Surrogate-model predictions for materials that may not exist (not simulated directly)

Crystal; Space group; Case; Method; Remark; Result
PTa6C3S6; P4/mmm; -; ML-r2SCAN; -; transverse sound velocity 2.68 km/s
orthorhombic Sn4PtPdSr2; Amm2; -; ML-r2SCAN; -; interband part of Im ε(ω) at a photon energy of 5 eV 6.29
monoclinic Sn2NiTi5; Pm; -; ML-r2SCAN; -; unscreened Drude plasma frequency ħω_p 1.66 eV
orthorhombic RhSr2B10; Pbam; -; ML-r2SCAN; -; average interband dielectric loss factor ε″ over the 800–2500 nm band 8.2
monoclinic V2CrCsO7; P2/c; -; ML-r²SCAN+U; -; vibrational contribution to the free energy at 1000 K -209 meV atom⁻¹
Ba3IrZn2; Pnma; -; ML-r2SCAN; -; E_coh per atom 2.94 eV atom⁻¹
amorphous Si0.55Zr0.32Nb0.13O1.451N0.409; -; -; ML-r²SCAN with HSE06's shift; "a learned potential made the glass; this method failed a lab check"; refractive index (633 nm) 1.960
monoclinic CrCs3Te2Se2; P21/m; evaluated at temperature T = 300 K; ML-r2SCAN; -; lattice heat conductivity 0.38 W/m-K